Estimated by a model fitted to DFT

Crystal  Symmetry  System  Method  Result
bixbyite diindium trioxide  -  Al_{In}-Se_{O} associate  ML-estimated HSE06  binding energy Eb for (Al_{In}-Se_{O})[2+] formed from Al_{In}[0] + Se_{O}[2+] (positive = bound) 0.8 eV
hafnon (hafnium(IV) silicate)  -  Ba_{Hf}-Ge_{Si} associate  surrogate HSE06  binding energy Eb for (Ba_{Hf}-Ge_{Si})[2-] formed from Ba_{Hf}[2-] + Ge_{Si}[0] (positive = bound) 0.04 eV
monoclinic hafnium(IV) oxide  P2₁/c, No. 14  silicon replacing hafnium paired with an interstitial vanadium atom  estimated HSE06  binding energy Eb for (Si_{Hf}-vanadiumᵢ)[2+] formed from Si_{Hf}[0] + vanadiumᵢ[2+] (positive = bound) 1.26 eV
4H-SiC  P63mc  F on C's site next to interstitial Be  ML-estimated HSE06  binding energy Eb for neutral defects (positive = bound) 2.18 eV
h-boron nitride  P6₃/mmc, No. 194  Ag_{B}-P_{B} associate  ML-estimated HSE06  binding energy Eb for p-type limit, EF = Ev (positive = bound) 0.25 eV
gallium mononitride (GaN)  -  Cl_{N}-Sc_{Ga} associate  ML-estimated HSE06  binding energy Eb for neutral defects (positive = bound) 0.26 eV
low quartz (silicon(IV) oxide)  -  Be_{Si}-Li_{Si} associate  estimated HSE06  binding energy Eb for (Be_{Si}-Li_{Si})[+] formed from Be_{Si}[0] + Li_{Si}[+] (positive = bound) 2.83 eV
monoclinic zirconium(IV) oxide  -  Ba_{Zr}-Sr_{Zr} associate  ML-HSE06  binding energy Eb for Fermi level at the host's own trapped hole's level (positive = bound) 0.5 eV
elemental silicon (Si)  -  substitutional silver atom paired with a substitutional vanadium atom  ML-HSE06  binding energy Eb for (Ag_{Si}-vanadium_{Si})[-] formed from Ag_{Si}[-] + vanadium_{Si}[0] (positive = bound) 1.47 eV
beta-Si3N4  P63/m  Fe on Si's site next to Zn on Si's site  estimated HSE06  binding energy Eb for (Fe_{Si}-Zn_{Si})[2-] formed from Fe_{Si}[-] + Zn_{Si}[-] (positive = bound) 0.18 eV
rutile tin(IV) oxide  -  F_{O}-Si_{Sn} associate  ML-predicted HSE06  binding energy Eb for (F_{O}-Si_{Sn})[+] formed from F_{O}[+] + Si_{Sn}[0] (positive = bound) 0.43 eV